Estimates for ideal, clean interfaces

Formula & Functional & Interfacial work of separation [J m⁻²] \\
\hline
orthorhombic FeAl$_{6}$(001) grown on CsCl-type HoHg(110) & estimated r²SCAN+rVV10 & 2.32 \\
tetragonal PrOCl(001) grown on cubic BaSnO$_{3}$(100) & estimated r²SCAN+rVV10 & 0.66 \\